# Surrogate-model predictions for known or invented materials (not simulated directly)

Within ML-HSE, Cs3Rb(SO4)Te (No. 11) is found to have an estimated energy gap of 3.42 eV.